# A fitted model's guesses for known or invented materials

compound & symmetry & system & method & remark & result \\
\hline
YFeZnO$_4$(010) surface & Cmcm & from the bulk band edges & ML-HSE06 hybrid DFT & - & IP 8.24 eV \\
amorphous Si68Ge19Cu13 oxide & - & - & ML-r²SCAN+rVV10 & a learned potential made the glass & formation energy E$_f$ -2.59 eV atom⁻¹ \\
ML GaSe on a Ga (010) electrode & - & - & ML-r²SCAN+rVV10 & - & unrelaxed W$_{sep}$ 0.27 J m-2 \\
TiSi on ZnTe(001) & - & - & ML-r2SCAN meta-GGA & - & specific interface energy γ$_i$ 0.94 J m-2 \\